All results below come from a machine-learned surrogate that estimates what the named method would give; none is a calculation or measurement. Some random noise has been added.

We report the estimated r2SCAN+rVV10 relaxed separation energy per unit area for Mg(0001) bonded to baddeleyite-type HfO2(-111) with Mn at a coverage of 0.80 ML in between (remark: this method failed a lab check: a work of adhesion's change between two substrates) as 1.3 J/m2.
For N at an interstitial site at the junction of Ru2Si (Co2Si type) and Ge(111) (remark: an idealized interface), estimated r2SCAN gives the best-site segregation energy (interface minus semiconductor interior) as -2.0 eV.
Applied to monolayer MoSe2 containing the N adatom and the Cl adatom as nearest neighbours (remark: all defects neutral), estimated HSE06 gives the defect-defect binding energy as about 0.66 eV.
For RhGe on Si(001) with the B_Si substitutional defect at the interface (remark: an idealized interface), the energy of segregation (dopant at the optimal interface site minus dopant in the semiconductor) expected from estimated r2SCAN is about -0.18 eV.
